Approximate values: calculated results with some random noise added.

According to approximate r²SCAN with HSE06 band edges, the electron Schottky barrier for the β-Ga2O3(100)–FeAs interface (remark: this method failed its lab check) equals 0.59 eV.
Modelling N on C's site next to Sn on C's site in C (Fd-3m) with approximate HSE06 hybrid DFT, one finds that the association energy (positive means attraction) for neutral defects is 1.26 eV.
The approximate r2SCAN meta-GGA prediction for the segregation energy normalized by the number of defects of the Ru (10-14) grain boundary (structure 2) with O at interstitial site 2 is about -2.4 eV.
Applied to a sulfur-on-oxygen substitution next to lithium in an interstitial position in quartz (SiO2) (P3221) (remark: the host may rearrange around S_O–Li_i(-1); the host may rearrange around Li_i(-1)), approximate HSE06 hybrid DFT gives the association energy (positive means attraction) for S_O⁰ + Li_i⁻ → (S_O-Li_i)⁻ as 0.92 eV.
The table lists the approximate PBE0 transition level (6-/5-) above Ev for a magnesium-on-hafnium substitution next to a tantalum-on-hafnium substitution in HfO2 (Pca21) (remark: some electrons of Mg_Hf–Ta_Hf(-5) may be the host's own; Mg_Hf–Ta_Hf(-5) may not be converged; some electrons of Mg_Hf–Ta_Hf(-6) may be the host's own; Mg_Hf–Ta_Hf(-6) may not be converged) as about 5.96 eV.
[approximate HSE06+SOC] The valence band offset (In0.1875Ga0.8125As0.9375P0.0625 relative to In0.125Al0.375Ga0.5As) for an In0.1875Ga0.8125As0.9375P0.0625/In0.125Al0.375Ga0.5As heterostructure (substrate: GaAs(001)) is 0.22 eV.
